{"compound": "C2H12B2N2", "space_group": "P2_1/c", "method": "ML-r2SCAN+rVV10", "me* [m_e]": 1.46}
{"compound": "Tm8GdAc3K12O24", "space_group": "P-3m1", "method": "ML-r2SCAN", "me* [m_e]": 0.65}
{"compound": "W2TaNaSi6N12", "space_group": "P6_3/mcm", "method": "ML-r2SCAN", "me* [m_e]": 0.99}
{"compound": "C17H18OMo2", "space_group": "Iba2", "method": "ML-r2SCAN+rVV10", "me* [m_e]": 8.1}